Values estimated by a neural network for possibly hypothetical materials (not first-principles results)

## strontium yttrium oxide (SrY₂O₄) (C2/c)
ML-r2SCAN shifted to the HSE06 gap results
direct absorption at 589 nm: 0.0 per μm

## strontium iron platinum arsenide (SrFe₂PtAs) (P4/nmm)
ML-DFT-r2SCAN results
estimated band gap with spin-orbit coupling: 0.00 eV

## strontium rhodium zinc phosphide (SrRhZnP) (P4/nmm)
ML-DFT-r2SCAN results
reflectance (633 nm): 59.7 %

## intermetallic Y₃Fe₃Sn₄Pd₆ (C2/c)
ML-DFT-r2SCAN results
interband ε2 (3 eV): 11.1